Surrogate-model predictions

[ML-predicted HSE06] beta-Si3N4 [P63/m], C on N's site next to S on N's site (remark: shallow levels aren't counted): energy of the +1/0 transition below the conduction band bottom = 4.42 eV